Estimated by a model fitted to DFT

Task: estimate the ML-predicted HSE06 hybrid DFT result for S on O's site next to interstitial Co in monoclinic HfO2 in P21/c (remark: shallow levels aren't counted).
Answer: (+/2+) double donor level above the valence band 2.74 eV

Task: estimate the ML-estimated HSE06 hybrid DFT result for a scandium dopant on a silicon site next to a lithium dopant on a carbon site in 4H-silicon carbide.
Answer: association energy (positive means attraction) for neutral pair from neutral constituents 2.19 eV